Formula; Symmetry; System; Method; Heat of solution from its element [eV]
Ti; P63/mmc; dilute Ru solute; ML-r2SCAN; -0.23
bcc W; -; dilute solid solution of vanadium; ML-r2SCAN; -0.37
face-centered cubic Rh; -; dilute solid solution of iron; ML-r2SCAN; -0.39
Bi; R-3m, no. 166; dilute solid solution of yttrium; ML-r2SCAN+rVV10; -0.85